Surrogate-model predictions

Formula & Method & Remark & Work of separation [J/m²] \\
\hline
Fm-3m ThP(100) on P4/mmm Ba2Nb5O9(001) & ML-r2SCAN+rVV10 & - & 2.04 \\
dititanium nitride (111) covered by Co2FeAl(111) & ML-r2SCAN+rVV10 & - & 4.33 \\
magnesium iodide (0001) covered by osmium(0001) & ML-r2SCAN+rVV10 & this method failed a lab check: work of separation & 0.44 \\
P4mm PbTiO3(210) on Fm-3m PbSe(110) & ML-r2SCAN+rVV10 & - & 0.84 \\